ML-r²SCAN+rVV10 gives monolayer SnS on Zn(10-10) an unrelaxed W_sep of 0.5 J/m2.
ML-r²SCAN+rVV10 predicts that a-Si26.8Ca12.3Y3.4O30.5N27 (remark: a learned potential made the glass) has a modulus of elasticity in tension of 117 GPa.
ML-G0W0 with spin-orbit coupling gives Na3HfNb3In2O14 in Cmcm a predicted energy band gap of 4.7 eV.
ML-r²SCAN predicts that GaP(110) covered by HfC has an energy per unit interface area of 0.7 J/m2.